Mg4SbAs2 (space group I-42d) was studied in ML-r2SCAN+rVV10, where its cohesive energy including spin-orbit coupling equals 2.88 eV/atom.

Within ML-DFT (r2SCAN), Ca₂Pd₃Zn intermetallic (space group I4/mmm) is found to have a cohesive energy including spin-orbit coupling of 3.62 eV/atom.

Sr2CaZn2 (space group P4/mbm) was studied in ML-DFT (r2SCAN), where its cohesive energy including spin-orbit coupling equals 1.88 eV/atom.

indium gallium bismuth oxide (In₄GaBiO) (space group Cmcm) was studied in ML-DFT (r2SCAN), where its cohesive energy including spin-orbit coupling equals 2.61 eV/atom.

Within ML-DFT (r2SCAN), Pd12Ag3Bi (space group P4/mmm) is found to have a cohesive energy including spin-orbit coupling of 3.84 eV/atom.

Within ML-DFT (r2SCAN), CaCu4Sb2 (space group P-1) is found to have a cohesive energy including spin-orbit coupling of 3.46 eV/atom.

Within ML-DFT (r2SCAN), EuHgPb intermetallic (space group P6₃mc) is found to have a cohesive energy including spin-orbit coupling of 2.23 eV/atom.

Within ML-DFT (r2SCAN), Pd₃Ga₇ intermetallic (space group Pm) is found to have a cohesive energy including spin-orbit coupling of 3.58 eV/atom.

barium cobalt zirconium sulfide (BaCoZrS₃) (space group P2₁/m) was studied in ML-DFT (r2SCAN), where its cohesive energy including spin-orbit coupling equals 5.18 eV/atom.

NiAgBi₂ intermetallic (space group P3̄m1) was studied in ML-DFT (r2SCAN), where its cohesive energy including spin-orbit coupling equals 2.69 eV/atom.

calcium aluminum sulfide (CaAl₆S₁₀) (space group C2) was studied in ML-r2SCAN+rVV10, where its cohesive energy including spin-orbit coupling equals 4.62 eV/atom.

Within ML-DFT (r2SCAN), Er3Zr3FeGa2 (space group P-62m) is found to have a cohesive energy including spin-orbit coupling of 4.69 eV/atom.

Within ML-DFT (r2SCAN), Ta₃FeRe₂Os₂ intermetallic (space group Pm) is found to have a cohesive energy including spin-orbit coupling of 7.33 eV/atom.

Within ML-DFT (r2SCAN), URu₂Pt intermetallic (space group P4/mmm) is found to have a cohesive energy including spin-orbit coupling of 6.17 eV/atom.

CuP₂Pd₇Te₂ (space group I4/mmm) was studied in ML-DFT (r2SCAN), where its cohesive energy including spin-orbit coupling equals 3.97 eV/atom.

Within ML-DFT (r2SCAN), Rh3GaTe (space group Pmc21) is found to have a cohesive energy including spin-orbit coupling of 4.49 eV/atom.